Estimates, from a fitted model

ML-estimated refractive index:
Zr6K2S13 2.57
Ba4Bi6O13 2.30
AlRb3As2 2.50
I2O7 1.98
SnTl2I6 (Fm-3m, #225) 2.58
Rb2PbF6 1.46
NdLuO3 2.10
Bi3CoO6 2.50
Li2NaBF6 1.31
CrLuClO4 1.96
BaV0.94Ta0.06O2.9 2.37
FeAs2O4 1.97
IrPdCl6 2.47
Cs2O4W (Pnma, #62) 1.66
K2Na0.9Ag0.1YbF6 1.37
Li4ClNO4 (Pnma, #62) 1.53